ML-r²SCAN gives Sr3InB9O18 in P63/m an elastic constant (C13) of 35 GPa.
ML-r²SCAN+rVV10 predicts that C18H28Br4N4O10S2Zn in P-1 has an elastic constant (C13) of 13 GPa.
ML-r²SCAN gives TiGaNb6 in Amm2 an elastic constant (C13) of 134 GPa.
ML-r²SCAN+U gives Mn3ZrSb2(PO4)6 in R3 an elastic constant (C13) of 37 GPa.
ML-r²SCAN gives Sr2LaSbO6 in R-3 an elastic constant (C13) of 84 GPa.
ML-r²SCAN+rVV10 gives Rb6SiGeSbPSe14 in P-1 an elastic constant (C13) of 12 GPa.
ML-r²SCAN predicts that Nb2CuC in P63/mmc has an elastic constant (C13) of 132 GPa.
ML-r²SCAN predicts that RbPtSi in Cmce has an elastic constant (C13) of 19 GPa.
ML-r²SCAN gives Ca8Sn2Sb in C2/m an elastic constant (C13) of 16 GPa.
ML-r²SCAN gives Mg9Sn4 in I4/m an elastic constant (C13) of 26 GPa.
ML-r²SCAN predicts that Y4Al2V3Mo3 in R32 has an elastic constant (C13) of 70 GPa.
ML-r²SCAN gives YMn12B6 in R-3m an elastic constant (C13) of 59 GPa.
ML-r²SCAN predicts that KBi(NbO3)Cl3 in P-1 has an elastic constant (C13) of 15 GPa.
ML-r²SCAN gives MgSiN2 in Pna21 an elastic constant (C13) of 100 GPa.
ML-r²SCAN and HSE06 gives ordered GeTe0.75S0.25 in R3m an elastic constant (C13) of 20 GPa.
ML-r²SCAN gives YMn2GePd7 in C2 an elastic constant (C13) of 107 GPa.
ML-r²SCAN predicts that Zr4AlIn2GaNi4Pt4 in P-62m has an elastic constant (C13) of 132 GPa.
ML-r²SCAN predicts that Ca2MnNi4As3 in P-4m2 has an elastic constant (C13) of 89 GPa.
ML-r²SCAN+U gives Sr4Fe3BiO10 in P21/c an elastic constant (C13) of 68 GPa.
ML-r²SCAN gives CaTaNiP2 in I-4m2 an elastic constant (C13) of 57 GPa.
ML-r²SCAN gives NaBiCu2F8 in I422 an elastic constant (C13) of 54 GPa.
ML-r²SCAN gives MnGa5Ag5Ge2W in Amm2 an elastic constant (C13) of 69 GPa.
ML-r²SCAN predicts that Cr2Rh5Ir in Amm2 has an elastic constant (C13) of 144 GPa.
ML-r²SCAN predicts that Ni6MgIn in P4/mmm has an elastic constant (C13) of 138 GPa.